Q: What does ML-HSE06 + SOC give for the Ga₀.₉₃₇₅Al₀.₀₆₂₅N/In₀.₁₂₅Al₀.₆₂₅Ga₀.₂₅N heterojunction on GaN(0001) (remark: this method failed a lab check)?
A: The conduction band offset Ec(In₀.₁₂₅Al₀.₆₂₅Ga₀.₂₅N) − Ec(Al₀.₀₆₂₅Ga₀.₉₃₇₅N) is 0.25 eV.

Q: What does ML-HSE06 + SOC give for In0.0625Al0.5625Ga0.375N/Cd0.25Zn0.75O on ZnO(10−10) (remark: this method failed a lab check)?
A: The conduction band offset Ec(Cd₀.₂₅Zn₀.₇₅O) − Ec(In₀.₀₆₂₅Al₀.₅₆₂₅Ga₀.₃₇₅N) is -1.18 eV.

Task: estimate the ML-HSE06 + SOC result for In0.9375Ga0.0625As0.875Sb0.125/Zn0.375Cd0.25Mg0.375Se on InP(001) (remark: this method failed a lab check).
Answer: conduction band offset Ec(Zn₀.₃₇₅Cd₀.₂₅Mg₀.₃₇₅Se) − Ec(In₀.₉₃₇₅Ga₀.₀₆₂₅As₀.₈₇₅Sb₀.₁₂₅) 0.74 eV

Task: estimate the ML-HSE06 + SOC result for AlAs0.0625P0.9375/Zn0.375Mg0.625S0.1875Se0.8125 on GaAs(001) (remark: this method failed a lab check).
Answer: conduction band offset Ec(Zn₀.₃₇₅Mg₀.₆₂₅S₀.₁₈₇₅Se₀.₈₁₂₅) − Ec(AlAs₀.₀₆₂₅P₀.₉₃₇₅) 0.43 eV

Q: What does ML-HSE06 + SOC give for the In₀.₅Al₀.₃₁₂₅Ga₀.₁₈₇₅As/Zn₀.₈₇₅Cd₀.₁₂₅S₀.₃₁₂₅Se₀.₆₈₇₅ heterojunction on Zn₀.₈₁₂₅Mg₀.₁₈₇₅Te(001) (remark: this method failed a lab check)?
A: The conduction band offset Ec(Zn₀.₈₇₅Cd₀.₁₂₅S₀.₃₁₂₅Se₀.₆₈₇₅) − Ec(In₀.₅Al₀.₃₁₂₅Ga₀.₁₈₇₅As) is 0.23 eV.

Q: What does ML-HSE06 + SOC give for the In₀.₀₆₂₅Al₀.₉₃₇₅As₀.₅₆₂₅P₀.₄₃₇₅/Ga₀.₈₁₂₅Al₀.₁₈₇₅As heterojunction on GaP(001) (remark: this method failed a lab check)?
A: The conduction band offset Ec(Al₀.₁₈₇₅Ga₀.₈₁₂₅As) − Ec(In₀.₀₆₂₅Al₀.₉₃₇₅As₀.₅₆₂₅P₀.₄₃₇₅) is 0.46 eV.

Task: estimate the ML-HSE06 + SOC result for the In₀.₄₃₇₅Al₀.₁₂₅Ga₀.₄₃₇₅P/AlP₀.₆₂₅As₀.₃₇₅ heterojunction on GaAs(110) (remark: this method failed a lab check).
Answer: conduction band offset Ec(AlAs₀.₃₇₅P₀.₆₂₅) − Ec(In₀.₄₃₇₅Al₀.₁₂₅Ga₀.₄₃₇₅P) -0.34 eV

Q: What does ML-HSE06 + SOC give for the In₀.₆₂₅Ga₀.₃₇₅As₀.₅Sb₀.₅/MgSe heterojunction on ZnTe(001) (remark: this method failed a lab check)?
A: The conduction band offset Ec(MgSe) − Ec(In₀.₆₂₅Ga₀.₃₇₅As₀.₅Sb₀.₅) is 0.93 eV.

Task: estimate the ML-HSE06 + SOC result for GaAs0.5Sb0.5/In0.625Ga0.375P on InP(001) (remark: this method failed a lab check).
Answer: conduction band offset Ec(In₀.₆₂₅Ga₀.₃₇₅P) − Ec(GaAs₀.₅Sb₀.₅) -0.05 eV

Task: estimate the ML-HSE06 + SOC result for the Cd₀.₉₃₇₅Hg₀.₀₆₂₅S/GaSb₀.₃₇₅As₀.₆₂₅ heterojunction on InP(110) (remark: this method failed a lab check).
Answer: conduction band offset Ec(GaAs₀.₆₂₅Sb₀.₃₇₅) − Ec(Hg₀.₀₆₂₅Cd₀.₉₃₇₅S) 0.34 eV

Q: What does ML-HSE06 + SOC give for the GaSb₀.₆₈₇₅As₀.₃₁₂₅/In₀.₃₇₅Al₀.₆₂₅As₀.₇₅Sb₀.₂₅ heterojunction on GaAs(001) (remark: this method failed a lab check)?
A: The conduction band offset Ec(In₀.₃₇₅Al₀.₆₂₅As₀.₇₅Sb₀.₂₅) − Ec(GaAs₀.₃₁₂₅Sb₀.₆₈₇₅) is -0.05 eV.

Task: estimate the ML-HSE06 + SOC result for In0.75Ga0.25As/In0.9375Al0.0625As0.875Sb0.125 on GaSb(110) (remark: this method failed a lab check).
Answer: conduction band offset Ec(In₀.₉₃₇₅Al₀.₀₆₂₅As₀.₈₇₅Sb₀.₁₂₅) − Ec(In₀.₇₅Ga₀.₂₅As) 0.19 eV